Compound  Space group  Method  me* [m₀]
orthorhombic I2ZnCl4  Pnma, No. 62  ML-r2SCAN meta-GGA  2.61
Ba2SrCaTe4  P2/m  ML-r²SCAN+rVV10  0.39
triclinic FGaIH3  P1, No. 1  ML-r²SCAN+rVV10  0.56
rhombohedral NaLa3Mn2V2O13  R3, No. 146  ML-r²SCAN+U  1.62
triclinic BaIn2GeS6  P1, No. 1  ML-r2SCAN meta-GGA  0.65
FeGaCl5  C2/c  ML-r²SCAN+U  12.1
Ba2VCoF10  P-1  ML-r²SCAN+U  41
Ti16Sn3TeO40  P21/c  ML-r2SCAN meta-GGA  2.57